Machine-learning estimates for materials that may not exist (not calculations):

Formula	Symmetry	Case	Theory	Remark	Result
SrMg3GeN4	I41/a	-	ML-DFT-r2SCAN	-	bulk modulus K 122 GPa
SrB₂S₄	P2₁/c, No. 14	Mg_{B} center, in the growth that favours it most	ML-r²SCAN with HSE06 band edges	further charges may be stable	ΔH_f (E_F = E_VBM + E_g/2) 0.4 eV
lithium barium chromium fluoride (LiBaCrF₆)	P2₁/c, No. 14	(010) slab, from the bulk band edges	ML-r²SCAN+U	-	ionization energy 7.0 eV
Pt20B7	R-3	(11-23) surface	ML-r²SCAN+rVV10	-	E_vac − E_F 5.5 eV
La₄Y₂TeMo₂O₁₈	C2/c, No. 15	-	ML-DFT-r2SCAN	-	average linear thermal expansion coefficient at room temperature 8 10⁻⁶/K
Cr₂AlC (0001)/YScO₃ (110) interface	-	-	ML-r²SCAN+rVV10 with HSE06 band edges	this method failed a lab check	n-type Schottky barrier height 2.5 eV
titanium nickel antimonide (Ti₂Ni₉Sb)	P4/mmm, No. 123	-	ML-DFT-r2SCAN	-	ΔH_f -0.3 eV/atom
FrTl5Br6	C2/m	(001) surface	ML-r²SCAN+rVV10	-	surface energy γ 0.2 J/m²
2L-PdCu₂S₄	-	-	ML-r²SCAN+rVV10	this method failed a lab check	W_sep 0.46 J/m²
WS₂ (0001)/Pb₂ZrTiO₆ (110) [perovskite (100)] heterointerface	-	-	ML-r²SCAN+rVV10 with HSE06 band edges	-	valence band discontinuity ΔE_v (positive if higher in WS₂) 0.3 eV
YB₆ (111)/ScPtSb (100) interface	-	-	ML-r²SCAN+rVV10	this method failed a lab check	ideal work of separation 1.5 J/m²
ScPt₃ intermetallic	Pm3̄m, No. 221	-	ML-DFT-r2SCAN	-	shear modulus G 100 GPa